Q: What does ML-r²SCAN+rVV10 with HSE06 band edges give for the NaI(100)/KTbS2(10-14) heterointerface (remark: 4f levels left out)?
A: The VBO (NaI relative to KTbS2) is -0.4 eV.